These calculated values have been blurred a little, so none is exact.

We report the approximate HSE06 pair binding energy (neutral defects, positive if bound) for F on O's site next to F on O's site in rutile TiO2 (P42/mnm) (remark: sensitive to the host's soft mode) as 0.2 eV.
Our approximate r2SCAN estimate of the minimum energy found with respect to the nearest pair for charge +1 and defect–defect distance 3.74 Å for the As-Ge pair (As(N)–Ge(Ga)) in wurtzite GaN is about 0.16 eV.
Property: three-dimensional migration energy; system: Ru hopping between interstitial positions in anatase TiO₂ (net charge +4, unpaired electrons: 2); approximate r2SCAN value: 1.46 eV.
If you need the hole barrier from BiITe into ZrNBr for the ZrNBr/BiITe vdW heterojunction (remark: this method failed a lab check: barrier for holes), approximate r²SCAN+rVV10 with HSE06 band edges gives 1.35 eV.
Approximate HSE06 predicts the pair binding energy (neutral defects, positive if bound) for the Ca-Fe pair (Ca(Ga)–Fe(Ga)) in monoclinic Ga₂O₃ to be about 0.51 eV.
In the case of the interface between HfSn and 4H-SiC(0001) (remark: this method failed its lab check), the p-type Schottky barrier height from approximate r²SCAN with HSE06 band edges is about 2.2 eV.
Turning to Sn hopping between interstitial positions in hexagonal La₂O₃ (net charge +4), the approximate r2SCAN migration energy in the (0 0 1) plane amounts to 1.1 eV.
At the approximate HSE06 + SOC level, the electron barrier from CdS₀.₉₃₇₅Te₀.₀₆₂₅ into Hg₀.₃₇₅Mg₀.₆₂₅S₀.₅₆₂₅Se₀.₄₃₇₅ for the CdSTe (Te fraction 0.0625)–Hg₀.₃₇₅Mg₀.₆₂₅S₀.₅₆₂₅Se₀.₄₃₇₅ heterointerface, coherently strained to (001)-oriented InP is 0.29 eV.
In the approximate HSE06 description of O hopping between interstitial positions in zincblende AlAs (net charge 0) (remark: The program warned of excitonic_instability at the lowest form or on the highest hop, so an electronic state may not be the lowest), the three-dimensional migration energy is 1.68 eV.
Within approximate HSE06, the transition level ε(+1/0) measured from the VBM for the vacancy-vacancy pair (Vac(O)–Vac(O)) in monoclinic HfO₂ (P2₁/c) comes to about 4.0 eV.
Within the approximate r2SCAN approximation, the three-dimensional diffusion barrier (upper limit) for Be hopping between interstitial positions in bulk 2H-WSe₂ (doubly positive) takes the value about 3.05 eV.
With exchange and correlation described by approximate r²SCAN+rVV10 with HSE06 band edges, the hole barrier from MoTe₂ into GeI₂ for GeI2 on MoTe2 (remark: this method failed a lab check: barrier for holes) is 0.97 eV.
The short answer is that the approximate r²SCAN+rVV10 with HSE06 band edges electron barrier from RbDyS₂ into TeO₂ for a film of TeO₂(100) on RbDyS₂(112̄0) (remark: 4f levels left out) is 0.18 eV.
The approximate r2SCAN number for the three-dimensional migration energy of Ag hopping between interstitial positions in bixbyite In₂O₃ (singly positive) is 1.2 eV.
Checked the approximate r²SCAN+rVV10 with HSE06 band edges hole barrier from Mo₀.₅W₀.₅Se₂ into GaSe for GaSe on Mo0.5W0.5Se2 (remark: this method failed a lab check: barrier for holes) and got 0.6 eV.
